Compound & Symmetry & Case & Functional & Remark & Result \\
\hline
amorphous SiO2/HfO2 with an oxide layer of 75% Te and 25% La & - & - & ML-r2SCAN & a learned potential made the glass; this method failed a lab check; the HfO2 is largely crystalline & threshold shift -0.73 V \\
CdSbF$_5$ & Cm & - & ML-PBE0 & without LO-TO splitting & highest zone-center phonon frequency 554 cm⁻¹ \\
Cu-Ga compound CuGa$_5$ & P$\bar{6}$2m & (10$\bar{1}$0)-oriented surface & ML-r2SCAN & - & work function 4.3 eV \\
VCaGe$_2$O$_7$ & C2 & - & ML-r2SCAN+U & - & hole mass 12 m_e \\
Sr5PdP & P21/m & Pd migration by the vacancy mechanism, path: the easiest & ML-r2SCAN on a learned potential's paths & - & migration barrier 1.4 eV \\
Co2Y & I4/mcm & (001) surface & ML-r2SCAN & - & surface energy 1.5 J/m² \\
SnHfSrRaO$_6$ & F$\bar{4}$3m & (311)-oriented surface, from the bulk band edges & ML-r2SCAN & - & ionization potential 5.5 eV \\
PtTe/1L h-BN contact & - & - & ML-r2SCAN+rVV10 & - & unrelaxed work of separation 0.3 J/m² \\
CuCeIrO6 & P42nm & - & ML-r2SCAN & - & estimated band gap 0.2 eV \\
TiN(100) on top of Ca$_2$Si(100) & - & - & ML-r2SCAN+rVV10 with HSE06 band edges & this method failed a lab check & electron barrier 0.5 eV \\
amorphous ZrZnHfTaO$_x$ (Zr:Zn:Hf:Ta = 40:34:19:7) & - & - & ML-r2SCAN & a learned potential made the glass & static dielectric constant 20 \\
Al2V3O6 & C2/c & - & ML-r2SCAN+U and HSE06 & - & electronic permittivity 4.2 \\
P4/nmm LaOF(100) on Immm V3B4(112) & - & - & ML-r2SCAN+rVV10 & this method failed a lab check & work of separation 1.3 J/m² \\
amorphous SiO$_2$/HfO$_2$ with a mixed-oxide dipole layer (75% Ta, 25% Pr) & - & - & ML-r2SCAN & a learned potential made the glass; this method failed a lab check; the HfO2 is largely crystalline & threshold shift -0.24 V \\
strontium vanadium germanide SrVGe$_3$ & P6$_3$/mmc & - & ML-r2SCAN & - & shear modulus 56 GPa \\
amorphous Ge15Se41Ba44 & - & - & ML-r2SCAN+rVV10 & a learned potential made the glass & Young's modulus 30 GPa \\